At the ML-r²SCAN+rVV10 level, the YTaS4 (001) surface [P2_1] shows an ionization potential of 6.8 eV.
At the ML-r2SCAN level, the (132) surface of C10H6N2O2 [P-1] shows an ionization potential of 5.7 eV.
At the ML-r²SCAN+rVV10 level, the (111) surface of Mg6InSb4I3 [Fm-3m] shows an ionization potential of 4.9 eV.
According to ML-r2SCAN, the (100) surface of ZnP2N4 [I-4] has an ionization potential of 6.1 eV.
According to ML-r²SCAN+rVV10, the C18H10N2SSe (120) surface [Pmn2_1] has an ionization potential of 5.2 eV.
At the ML-r²SCAN+rVV10 level, the Te3Se5S5O2 (010) surface [Pc] shows an ionization potential of 5.8 eV.
At the ML-r²SCAN+rVV10 level, the (20-3) surface of Ag2Sc4O7 [C2/m] shows an ionization potential of 5.6 eV.
At the ML-r²SCAN+rVV10 level, the (010) surface of Cs2HgTiS4 [Pmn21] shows an ionization potential of 4.5 eV.
According to ML-r2SCAN, the Rb2Se2O7 (001) surface [Cmce] has an ionization potential of 7.1 eV.
According to ML-r²SCAN+rVV10, the Rb3Mg12Hg2Sb9As8 (100) surface [C2] has an ionization potential of 3.7 eV.
At the ML-r2SCAN level, a (001)-oriented surface of Si31O60(AsO4) [C2] shows an ionization potential of 6.0 eV.
According to ML-r2SCAN, the LuWO4 (010) surface [C2/c] has an ionization potential of 4.5 eV.
According to ML-r2SCAN, the RbAlH4 (001) surface [P4/mmm] has an ionization potential of 2.9 eV.
According to ML-r2SCAN, a (0001)-oriented surface of MnO (manganous oxide) [P6_3/mmc] has an ionization potential of 4.3 eV.
At the ML-r2SCAN level, the ScCrS3 (0001) surface [P6_322] shows an ionization potential of 5.5 eV.
According to ML-r2SCAN, the (110) surface of Li6Sn8AsBr24 [C2/c] has an ionization potential of 6.0 eV.